Output of a DFT surrogate

monolayer arsenene on Ti(10-11)
functional: ML-r²SCAN+rVV10
energy per unit area to separate the interface into unrelaxed slabs: 5.30 J/m^2

hexagonal Ca4O12SnV2Zn (P63/mmc), T/K = 300
functional: ML-r²SCAN+U
lattice thermal conductivity without isotope scattering: 2.29 W/(m K)

SrPd5(10-10)/YPtSb(110) interface
functional: ML-r²SCAN+rVV10
remark: this method failed a lab check
work of separation W_sep: 2.91 J/m^2

monoclinic Ba2NiSn2 (C2/m)
functional: ML-r²SCAN
predicted energy gap: 0.00 eV

YNi2Ge2 (P4/nmm)
functional: ML-r²SCAN
ħω_p: 4.82 eV

RbScGeS4 (P21)
functional: ML-r²SCAN+rVV10
compression modulus: 27.0 GPa

RuP2(101)/Ba2TiO4(001) interface, coincidence cell 2
functional: ML-r²SCAN+rVV10
remark: this method failed a lab check
work of separation W_sep: 0.88 J/m^2

Pd host with Co solute at T = 400 K
functional: ML-r²SCAN
intergranular segregation free energy: -0.17 eV

monoclinic Ir3Mg5 (C2/c), (20-1) slab
functional: ML-r²SCAN
WF: 3.75 eV

W host with I solute at T = 900 K
functional: ML-r²SCAN
intergranular segregation free energy: -2.32 eV

amorphous Hf74La15Rh11 oxide
functional: ML-r²SCAN
remark: a learned potential made the glass
static k value: 20.1

In0.5Ga0.5P/AlAs0.6875P0.3125, coherently strained to (001)-oriented GaAs
functional: ML-HSE06 with spin–orbit coupling
remark: this method failed a lab check
VBM of In0.5Ga0.5P relative to AlAs0.6875P0.3125: 0.19 eV

cubic Pd3Sn (Pm-3m), (111) slab
functional: ML-r²SCAN
WF: 4.70 eV

β-In0.5Ga1.5O3/β-Al0.5In0.25Ga1.25O3, coherently strained to (001)-oriented β-Al0.75In0.25GaO3
functional: an ML model of a dielectric-dependent hybrid with spin–orbit coupling
remark: this method failed a lab check
VBM of β-In0.5Ga1.5O3 relative to β-Al0.5In0.25Ga1.25O3: 0.06 eV

β-AlGaO3/β-Al1.5In0.25Ga0.25O3, coherently strained to (010)-oriented β-Al0.75Ga1.25O3
functional: an ML model of a dielectric-dependent hybrid with spin–orbit coupling
remark: this method failed a lab check
CBM of β-Al1.5In0.25Ga0.25O3 relative to β-AlGaO3: -0.18 eV

In2IrO6 (P321), Ir on In's site, in the growth that favours it most
functional: ML-r²SCAN with HSE06 band edges
remark: further charges may be stable
defect formation enthalpy with the Fermi energy at midgap: 0.16 eV